OsRe3NbY (space group P-3m1, No. 164), (10-11) surface plane by ML-r2SCAN meta-GGA → surface energy 2.7 J/m2
PtGeS4 (space group C2/m, No. 12), at 300 K by ML-r²SCAN+rVV10 → isotopically pure lattice thermal conductivity 28 W/(m K)
Mn3V10Si6N3 (space group Pmma), (101) surface by ML-RPBE → adsorption energy of CO by RPBE -1.8 eV
Zr2Ba5N6 (space group C2/c, No. 15) by ML-HSE06 hybrid DFT → predicted band gap 2.4 eV